Surrogate-model predictions

Formula	Functional	Remark	W_sep [J/m²]
tetragonal CuAl₂ (101)/cubic Rh (100) stack	surrogate r2SCAN+rVV10	-	4.89
hexagonal Hf₂S (101̄0)/rhombohedral CrI₃ (0001) stack	surrogate r2SCAN+rVV10	this method failed a lab check: work of separation	0.72
cubic Th (100)/orthorhombic ZrSi₂ (001) stack	surrogate r2SCAN+rVV10	-	2.57
tetragonal CuAlSe₂ (110)/cubic TlCl (110) stack	surrogate r2SCAN+rVV10	-	0.55
cubic LaCd (111)/tetragonal NbPd₃ (112) stack	surrogate r2SCAN+rVV10	-	2.67
P6/mmm LaCu2(0001) on Fm-3m NiSi2(111)	surrogate r2SCAN+rVV10	-	2.89
cubic TbAs (100)/tetragonal AgGaSe₂ (101) stack	surrogate r2SCAN+rVV10	this method failed a lab check: work of separation	0.63
hexagonal MoC (112̄0)/orthorhombic FeAl₃Si₂ (100) stack	surrogate r2SCAN+rVV10	-	3.59
cubic SnTe (100)/monoclinic B₄C (010) stack	surrogate r2SCAN+rVV10	-	2.82
orthorhombic AlTaO₄ (010)/cubic Ca₃PN (110) stack	surrogate r2SCAN+rVV10	-	0.99
cubic Li (111)/orthorhombic FeP₂ (010) stack	surrogate r2SCAN+rVV10	this method failed a lab check: work of separation	2.26
CuAu (101) on Ta-terminated TaB₂ (0001)	surrogate r2SCAN+rVV10	this method has passed no lab check, and failed one on pairs that react	3.99